{"compound": "Mo3Se5Tl4", "space_group": "P-1, #2", "method": "ML-r2SCAN", "elastic modulus (E) [GPa]": 33}
{"compound": "OTm2Y6", "space_group": "Fm-3m, #225", "method": "ML-PBEsol", "elastic modulus (E) [GPa]": 67}